According to ML-r²SCAN+rVV10, amorphous Fe60P20Al16Y4 oxide (remark: a learned potential made the glass) has a mass density ρ_m of 4.04 g/cm^3. At the ML-r²SCAN+rVV10 with HSE06 band edges level, the NbPd3(112)/CdTe(110) contact (remark: this method failed a lab check) shows a Schottky barrier height for electrons of 0.01 eV. At the ML-r²SCAN, quasi-harmonic to first order level, Ga3ScN4 (Cm) shows a mean linear thermal expansion coefficient at 300 K from r2SCAN of 3.7 ppm/°C. At the ML-r2SCAN level, amorphous silicon yttrium strontium oxide (Si0.4Y0.38Sr0.22O1.59) (remark: a learned potential made the glass) shows a formation energy E_f of -3.38 eV/atom.